Output of a DFT surrogate:

We ran ML-DFT-r2SCAN on trigonal NbTi2 (P-3m1) and found that its plasma frequency is 4.27 eV.

When P vacancy in In8As7P (F-43m) is calculated with ML-DD-RSH-CAM (remark: further charges may be stable), the transition level above valence band (+1/0) is 0.55 eV.

We ran ML-DFT-r2SCAN on a neutral Cu vacancy in tetragonal TmCuSb2 (P4/nmm) (under copper-rich conditions) and found that its formation energy is 0.07 eV.

We ran ML-DFT-r2SCAN on ZrSi2 on ZnO(0001) and found that its interface energy is -3.00 J/m².

We ran ML-r2SCAN on a learned potential's paths on Ru vacancy diffusion in hexagonal FeRu7 (P-6m2) (path: the easiest) and found that its migration barrier is 1.99 eV.

We ran ML-r2SCAN+rVV10 with HSE06 band edges on interstitial Ag in MgCdTe2 (P3m1) (in the growth that favours it most) (remark: further charges may be stable) and found that its formation energy with Fermi level in mid gap is 0.88 eV.

We ran ML-HSE06 + SOC on the GaAs/In0.25Ga0.75As0.0625P0.9375 heterojunction, strained to InP (001) (remark: this method failed a lab check) and found that its electron barrier from the first layer into the second is 0.30 eV.

We ran ML-r2SCAN with HSE06 band edges on Zn substituting for Ge in trigonal potassium germanium fluoride (K2GeF6) (P-3m1) (growth conditions giving the lowest defect formation energy) (remark: further charges may be stable) and found that its formation energy with Fermi level in mid gap is 0.05 eV.

When hexagonal Sc2AlB2 (P-6m2) is calculated with ML-DFT-r2SCAN, the formation energy is -0.57 eV/atom.

When rhombohedral Cd3In2O6 (R3m) is calculated with ML-DFT-r2SCAN (remark: without LO-TO splitting), the highest zone-center phonon frequency is 599 cm-1.

We ran ML-HSE06 + SOC on the In0.5Ga0.5As0.375P0.625/In0.5Ga0.5As0.1875P0.8125 heterojunction, strained to GaAs (001) (remark: this method failed a lab check) and found that its electron barrier from the first layer into the second is 0.10 eV.

We ran ML-r2SCAN+rVV10 on a trigonal K6I5Cl(10-12) slab (P3m1) and found that its surface energy is 0.21 J/m2.

We ran ML-r2SCAN+U on a neutral O vacancy in orthorhombic Fr2CuO2 (Immm) (under oxygen-rich conditions) and found that its formation energy is 2.56 eV.

We ran ML-r2SCAN with HSE06 band edges on a Te vacancy in tetragonal Sr4GeTe2 (I-42d) (growth conditions giving the lowest defect formation energy) (remark: further charges may be stable) and found that its formation energy with Fermi level in mid gap is 0.64 eV.

When melt-quenched amorphous (SiO2)0.54(Al2O3)0.27(La2O3)0.19 is calculated with ML-DFT-r2SCAN (remark: a learned potential made the glass), the formation energy is -3.24 eV/atom.

We ran ML-HSE06+D3 on tetragonal Ga4GeSb2Te (I-4) and found that its estimated band gap is 0.91 eV.